Calculated results with some random noise added

Task: estimate the approximate HSE06 result for a complex of aluminum replacing a zirconium atom and a H_i interstitial in monoclinic ZrO2 (P21/c).
Answer: transition level above valence band (0/-2) 4.3 eV

Task: estimate the approximate HSE06 result for a nearest-neighbor pair of a vacancy on the Si site and Ge on the Si site in quartz (SiO2) (P3221) (remark: Ge_Si–v_Si(-1) may not be converged; Ge_Si–v_Si can rearrange into a lower defect).
Answer: binding energy for Ge_Si(0) + v_Si(-1) → Ge_Si–v_Si(-1) 1 eV

Task: estimate the approximate HSE06 result for the nearest-neighbour pair of one Sc atom in place of a host Al atom and B substituting for Al in wurtzite AlN.
Answer: binding energy of the 0 complex 0.11 eV

Task: estimate the approximate HSE06 result for zinc on the gallium site beside carbon substituting for nitrogen in wurtzite GaN (P63mc).
Answer: distance of the +4/-1 level below the conduction band 2.16 eV

Task: estimate the approximate HSE06 result for N on the O site next to Si at a Sc site in cubic Sc2O3 (Ia-3).
Answer: binding energy when E_F lies at mid-gap 0.65 eV

Task: estimate the approximate HSE06 result for B on Si's site next to S on Si's site in silicon.
Answer: energy gain upon B_Si(-1) + S_Si(+2) → B_Si–S_Si(+1) 0.21 eV

Q: What does approximate HSE06 give for the Zr_Al substitutional defect with the N-on-O substitution as its nearest neighbour in alpha-Al2O3 (R-3c)?
A: The stabilization energy of the pair in N_O(-1) + Zr_Al(+1) → N_O–Zr_Al(0) is 1.03 eV.

Task: estimate the approximate HSE06 result for a nearest-neighbor pair of titanium at a hafnium site and a strontium atom occupying a hafnium site in polar orthorhombic HfO2 (Pca21) (remark: the host may rearrange around Sr_Hf–Ti_Hf(0)).
Answer: neutral complex dissociation energy 0.73 eV